These calculated values have been blurred a little, so none is exact

According to approximate HSE06, Lu on the Hf sublattice with the Si_Hf substitutional defect as its nearest neighbour in monoclinic HfO2 (space group P21/c) has a transition level for 0/-1 relative to the VBM of 0.65 eV.